Q: What does ML-r²SCAN give for Zr₃AlIn₃ (space group P6₃/mmc, hexagonal)?
A: The estimated energy gap is 0.00 eV.

Q: What does ML-DD-RSH-CAM give for a germanium vacancy (VGe) in Ba₃GeO (space group Imma, orthorhombic) (remark: further charges may be stable)?
A: The ε(0/+) − E_v is 0.34 eV.

Task: estimate the ML-r²SCAN result for Ba₂Zr₅N₈ (space group Cm, monoclinic) (T = 300 K).
Answer: lattice thermal conductivity without isotope scattering 4.3 W/m-K

Q: What does ML-r2SCAN with HSE06 band edges give for Nb₂Se₃ deposited on AlN(0001) (remark: this method failed a lab check)?
A: The Schottky barrier Φ_n is 1.84 eV.

Task: estimate the ML-r2SCAN+rVV10 result for HfVAs (space group Pnma, orthorhombic).
Answer: bulk modulus B 176 GPa

Q: What does ML-HSE give for SnTi₂Se₆ (space group C2/m, monoclinic)?
A: The estimated energy gap is 0.04 eV.

Task: estimate the ML-r²SCAN result for SrPa4O11 (space group P6322).
Answer: hole effective mass 2.11 m_e

Q: What does ML-HSE give for lithium yttrium borohydride (110) (space group C222₁, orthorhombic) (from the bulk band edges)?
A: The ionization energy is 8.88 eV.

Q: What does ML-r²SCAN give for Pu₄Hf₂CrGe₅ (space group P-4, tetragonal)?
A: The Drude plasma energy ħΩ_p is 1.20 eV.

Q: What does ML-r2SCAN with HSE06 band edges give for Ga on As's site in MgAs4 (space group P41212) (in the growth that favours it most) (remark: further charges may be stable)?
A: The E_form (E_F at midgap) is 1.14 eV.

Task: estimate the ML-r²SCAN result for O₁₅Zn₃Sn₂ (10-14) (space group R-3, rhombohedral).
Answer: γ_surf 0.58 J/m²

Task: estimate the ML-GW (G0W0@r2SCAN) result for ZnBe2SeS2 (space group Cmc21).
Answer: estimated energy gap 4.98 eV

Q: What does ML-r2SCAN+rVV10 with HSE06 band edges give for MoN(10-10) (P6₃mc) on top of ZnSe(100) (F-43m), coincidence cell 2 (remark: this method failed a lab check)?
A: The Schottky barrier Φ_n is 1.10 eV.

Q: What does ML-r2SCAN with hybrid band edges give for the interface between a-Al₀.₆Si₀.₄O₁.₇ and SiGe₃ (remark: a learned potential made the glass; this method failed a lab check)?
A: The CBO (Al₀.₆Si₀.₄O₁.₇ relative to SiGe₃) is 3.13 eV.

Q: What does ML-r²SCAN give for the (20-1) surface of Ni2FeSe6 (space group C2/m)?
A: The γ_surf is 0.16 J/m².

Task: estimate the ML-HSE result for the (010) surface of AgZnGaTe3 (space group Cm) (from the bulk band edges).
Answer: ionization energy 5.11 eV

Q: What does ML-r²SCAN give for BaPtV₂O₈ (space group C2/m, monoclinic) (T = 300 K)?
A: The lattice thermal conductivity without isotope scattering is 1.99 W/m-K.

Q: What does ML-r²SCAN give for C dissolved in W at 450 K?
A: The free energy of grain boundary segregation is -2.85 eV.

Q: What does ML-r2SCAN with HSE06 band edges give for ScPd2Ga on GaN(0001) (remark: this method failed a lab check)?
A: The Schottky barrier Φ_n is 1.05 eV.

Q: What does ML-r2SCAN+rVV10 with HSE06 band edges give for P6222 TaGe2(10-10) on Pm-3m TlBr(110) (remark: this method failed a lab check)?
A: The Schottky barrier Φ_n is -0.07 eV.

Q: What does ML-r2SCAN+rVV10 with HSE06 band edges give for In on Cd's site in Cd4Te3S (space group Pmm2) (remark: further charges may be stable)?
A: The ε(0/+) − E_v is 1.33 eV.

Task: estimate the ML-r2SCAN+rVV10 with HSE06 band edges result for Y on Ag's site in CsAgTe (space group R3m) (remark: further charges may be stable).
Answer: ε(-/0) − E_v 1.61 eV

Q: What does ML-r2SCAN+rVV10 give for a-Nb₀.₄₆La₀.₃₅Ge₀.₁₉O₂.₀₅₅ (remark: a learned potential made the glass)?
A: The elastic modulus (E) is 74 GPa.

Task: estimate the ML-r2SCAN+rVV10 result for amorphous Ga4In8S82Te6 (remark: a learned potential made the glass).
Answer: formation energy -0.08 eV per atom